Properties predicted by machine learning for possibly hypothetical materials.

At the ML-r2SCAN+rVV10 with HSE06 band edges level, a MgSiAs2(100)/CuBSe2(101) heterostructure shows a valence band lineup (film measured from the substrate) of -0.1 eV.
At the ML-r2SCAN+rVV10 with HSE06 band edges level, P-4m2 InGaP2(112) [zincblende (110)] on I-42d SiO2(001), fit 2 shows a valence band lineup (film measured from the substrate) of 3.7 eV.
According to ML-r2SCAN+rVV10 with HSE06 band edges, a ZnSiAs2(110)/tetragonal GeO2(100) heterostructure has a valence band lineup (film measured from the substrate) of 3.4 eV.
At the ML-r2SCAN+rVV10 with HSE06 band edges level, a Cu2ZnSnS4(001)/KNbO3(010) heterostructure shows a valence band lineup (film measured from the substrate) of 2.6 eV.
According to ML-r2SCAN+rVV10 with HSE06 band edges, a ZnGa2O4(110)/Cu3TaTe4(100) heterostructure has a valence band lineup (film measured from the substrate) of -3.0 eV.
At the ML-r2SCAN+rVV10 with HSE06 band edges level, a cubic PbTiO3(100)/Pb2ZrTiO6(110) [perovskite (100)] heterostructure shows a valence band lineup (film measured from the substrate) of 0.0 eV.
At the ML-r2SCAN+rVV10 with HSE06 band edges level, a MgPSe3(0001)/KDyS2(10-14) heterostructure (remark: 4f levels left out) shows a valence band lineup (film measured from the substrate) of -1.2 eV.
At the ML-r2SCAN+rVV10 with HSE06 band edges level, an Al2Ge2O7(110)/tetragonal HfO2(001) heterostructure shows a valence band lineup (film measured from the substrate) of 0.0 eV.
At the ML-r2SCAN+rVV10 with HSE06 band edges level, a WS2(0001)/cubic GeTe(100) heterostructure, coincidence cell 3 shows a valence band lineup (film measured from the substrate) of -1.0 eV.
According to ML-r2SCAN+rVV10 with HSE06 band edges, a cubic SrZrO3(110)/Zn2SnO4(011) [spinel (111)] heterostructure has a valence band lineup (film measured from the substrate) of -0.2 eV.
At the ML-r2SCAN+rVV10 with HSE06 band edges level, a KBr(100)/YOF(0001) heterostructure shows a valence band lineup (film measured from the substrate) of 0.6 eV.
At the ML-r2SCAN+rVV10 with HSE06 band edges level, a MgB7(001)/InP(110) heterostructure shows a valence band lineup (film measured from the substrate) of -0.1 eV.
At the ML-r2SCAN+rVV10 with HSE06 band edges level, a hexagonal MoS2(0001)/Ba2ZrS4(001) heterostructure shows a valence band lineup (film measured from the substrate) of -0.3 eV.
At the ML-r2SCAN+rVV10 with HSE06 band edges level, a Ga4GeO8(001)/GaAs(100) heterostructure, coincidence cell 2 shows a valence band lineup (film measured from the substrate) of -3.5 eV.
According to ML-r2SCAN+rVV10 with HSE06 band edges, a Tl2O(0001)/trigonal SiO2(10-10) heterostructure, coincidence cell 2 has a valence band lineup (film measured from the substrate) of 3.8 eV.
At the ML-r2SCAN+rVV10 with HSE06 band edges level, a TiPtGe(110)/GaAs(110) heterostructure shows a valence band lineup (film measured from the substrate) of 0.4 eV.
At the ML-r2SCAN+rVV10 with HSE06 band edges level, a RbLuS2(10-14)/MgO(100) heterostructure shows a valence band lineup (film measured from the substrate) of 1.5 eV.
At the ML-r2SCAN+rVV10 with HSE06 band edges level, a RbHoSe2(0001)/Mg3Nb6O11(10-10) heterostructure (remark: 4f levels left out) shows a valence band lineup (film measured from the substrate) of 0.8 eV.
According to ML-r2SCAN+rVV10 with HSE06 band edges, a ZnPdF6(01-12)/GaSe(0001) (P63/mmc) heterostructure has a valence band lineup (film measured from the substrate) of -3.5 eV.
According to ML-r2SCAN+rVV10 with HSE06 band edges, a CaTe(100)/GaAs(110) heterostructure has a valence band lineup (film measured from the substrate) of -0.1 eV.
According to ML-r2SCAN+rVV10 with HSE06 band edges, an In4Te3(010)/NdSe2(100) heterostructure (remark: 4f levels left out) has a valence band lineup (film measured from the substrate) of 0.6 eV.
According to ML-r2SCAN+rVV10 with HSE06 band edges, a RbHoO2(0001)/Li2CeP2(0001) heterostructure (remark: 4f levels left out) has a valence band lineup (film measured from the substrate) of 0.3 eV.
According to ML-r2SCAN+rVV10 with HSE06 band edges, a SiC(110) (F-43m)/BaSnO3(100) heterostructure has a valence band lineup (film measured from the substrate) of 2.1 eV.
At the ML-r2SCAN+rVV10 with HSE06 band edges level, a Ga2Te5(100)/BaSnF6(11-20) heterostructure shows a valence band lineup (film measured from the substrate) of 5.2 eV.
According to ML-r2SCAN+rVV10 with HSE06 band edges, a MoO3(100)/Si2N2O(110) heterostructure has a valence band lineup (film measured from the substrate) of -1.7 eV.
At the ML-r2SCAN+rVV10 with HSE06 band edges level, a Cu3PSe4(010)/orthorhombic BaTiO3(100) heterostructure shows a valence band lineup (film measured from the substrate) of 1.8 eV.
At the ML-r2SCAN+rVV10 with HSE06 band edges level, a WS2(0001)/Mg4Nb2O9(0001) heterostructure shows a valence band lineup (film measured from the substrate) of 0.8 eV.
According to ML-r2SCAN+rVV10 with HSE06 band edges, a BaCu2Se2(101)/CuScO2(11-20) heterostructure has a valence band lineup (film measured from the substrate) of 1.0 eV.
At the ML-r2SCAN+rVV10 with HSE06 band edges level, a PtGeSe(010)/V2O5(001) heterostructure shows a valence band lineup (film measured from the substrate) of 2.2 eV.
At the ML-r2SCAN+rVV10 with HSE06 band edges level, a Mg2SiO4(101)/Bi2GeTe4(0001) heterostructure, coincidence cell 2 shows a valence band lineup (film measured from the substrate) of -1.6 eV.
At the ML-r2SCAN+rVV10 with HSE06 band edges level, a Li2Te(110)/PrAlO3(10-14) heterostructure (remark: 4f levels left out) shows a valence band lineup (film measured from the substrate) of 2.8 eV.
At the ML-r2SCAN+rVV10 with HSE06 band edges level, a La2O2S(01-11)/Mg3BN3(10-10) heterostructure shows a valence band lineup (film measured from the substrate) of -1.0 eV.